Machine-learning estimates, not calculations

With ML-predicted HSE06, we obtain for Al on Zn's site next to Zn on Ga's site in InGaZnO4 [P2/m] (an ordered alloy) a binding energy (positive if they attract) (between neutral defects) of 2.81 eV.
With surrogate r2SCAN, we obtain for interstitial vanadium diffusion in bixbyite Sc2O3 [Ia-3, #206] (q=+2) a migration barrier of 2.21 eV.
Calculations on As on O's site next to Zn on Ce's site in ceria (CeO2) [Fm-3m] with surrogate HSE06 yield a binding energy (positive if they attract) (As_O(+5) + Zn_Ce(-2) → As_O–Zn_Ce(+3)) of 3.54 eV.
With estimated HSE06, we obtain for a vacancy of O next to interstitial Ni in α-quartz GeO2 [P3121] a binding energy (positive if they attract) (v_O(0) + Ni_i(0) → v_O–Ni_i(0)) of 0.46 eV.